- Ga1 In15 Sn4 [P4/mmm, #123]: ML-r2SCAN minimum unscreened plasma energy over polarizations 8.33 eV
- Nb3Pb2N [I4/mmm]: ML-r2SCAN minimum unscreened plasma energy over polarizations 2.16 eV
- Cu1 Ta1 W1 [Imma, #74]: ML-r2SCAN minimum unscreened plasma energy over polarizations 3.65 eV
- F8 Sr2 Y1 [P4/mmm, #123]: ML-r2SCAN minimum unscreened plasma energy over polarizations 0.24 eV